# Properties predicted by machine learning for possibly hypothetical materials (not simulated directly)

Calculations on triclinic As7 N1 Ni20 O40 in #1 with ML-r²SCAN+U yield a largest local moment of 1.73 μ_B.
Calculations on monoclinic Bi2 Ge1 O5 in #15 with ML-DFT-r2SCAN yield a mean energy of the longitudinal polar phonons of 45.3 meV.